Machine-learning estimates, not calculations

| Formula | Theory | Remark | W_sep [J/m²] |
|---|---|---|---|
| Fd-3m C(100) on P-4m2 AlInP2(001) [zincblende (100)] | ML-r2SCAN+rVV10 | - | 2.9 |
| Y2C3(110) on a SrPd5(10-10) substrate | ML-r2SCAN+rVV10 | - | 3.6 |
| Ru(0001)/C40-type VSi2(0001) interface | ML-r2SCAN+rVV10 | this method has passed no lab check, and failed one on pairs that react | 5.4 |
| Pm-3m NbO(100) on Pca21 PtGeSe(010) | ML-r2SCAN+rVV10 | this method failed a lab check: work of separation | 2.6 |
| Fe(100) on a rhombohedral Ga2O3(01-12) substrate | ML-r2SCAN+rVV10 | this method failed a lab check: work of separation | 1.9 |
| Ag2O3(010) on a hexagonal GaN(11-20) substrate | ML-r2SCAN+rVV10 | - | 2.7 |
| TiSi2(010) (Cmcm) on a Sb2AsS2(20-1) substrate | ML-r2SCAN+rVV10 | this method failed a lab check: work of separation | 1.4 |
| Be(0001)/ZrO2(110) (polar orthorhombic hafnia type) interface | ML-r2SCAN+rVV10 | this method failed a lab check: a work of adhesion's change between two substrates | 1.6 |
| Y3Ge5(001) on a BaNbO3(100) substrate | ML-r2SCAN+rVV10 | - | 1.9 |
| Ag(111) on a Cs2TeCl6(111) substrate | ML-r2SCAN+rVV10 | this method failed a lab check: work of separation | 0.4 |
| P6/mmm FeSn(10-10) on Pm-3m ZrIr3(100) | ML-r2SCAN+rVV10 | - | 3.9 |
| TiSe2(0001) on a GaS(0001) substrate | ML-r2SCAN+rVV10 | this method failed a lab check: work of separation | 0.3 |
| HfB2(10-11) on an YH2(110) substrate | ML-r2SCAN+rVV10 | - | 2 |
| I4/mmm Pt2Si(101) on I4/mmm TaNi2(001) | ML-r2SCAN+rVV10 | - | 3.7 |
| Nb3Au(100) on a hexagonal MoS2(0001) substrate | ML-r2SCAN+rVV10 | this method failed a lab check: work of separation | 1.5 |
| Sb2Se3(100) on a CoAsS(010) substrate | ML-r2SCAN+rVV10 | - | 0.5 |